Estimates, from a fitted model

# ML-estimated bulk modulus [GPa]
Zn0.96Cu0.03Pb0.007Sr0.003CO3 120
CrO6RuSr2 160
HoI 36
Zr3Ni5 150
Ca2Cd4InAsP4 59
Br2H2O8Si 28
Ga3S4 44
ScAg3F6 (space group P2_1/c) 56
Si0.94Eu0.06 90
Al0.9975Si0.0025 77
ZrSn3 (space group Pm-3m) 77
Sc6Sb2Ru 78
Ce2Ir2O7 200
Ge0.9757TeSn0.0199 36
CeIn2.8Br0.2 63
Yb2CuReO6 170
Ni4GeSi3 (space group Imm2) 160
MgN2O6 28
CdBa(PdO3)2 110
SrY2F8 90
DyFe2Ga9 100
SiMo5C2 280
BaNi2Ge9 80
NdCoAsO0.61F0.39 100
Fe1.81Al0.19Mn0.03S3O12 47
SiVMg2O5 140
As3Te4 (space group P6_3/m) 30
TiAs2Rh10O22 200
Ti0.92Zr0.08B1.97 250
Sr4As2S 44
Sc4Yb2O9 170
LiH3(RhO3)2 (space group C2/m) 90